# Learned estimates of DFT results for known or invented materials (not simulated directly)

the interface between CuAu(101) and Ca-terminated CaZrO₃(010) was studied in ML-r²SCAN+rVV10 (remark: this method failed a lab check), where its work of separation equals 0.98 J/m².
Within ML-r²SCAN+rVV10, the interface between Ce(001) and ThO₂(111) (remark: this method failed a lab check) is found to have a work of separation of 1.22 J/m².